Surrogate-model predictions

According to surrogate HSE06, interstitial C next to interstitial F in diamond has a neutral complex dissociation energy of 3.95 eV.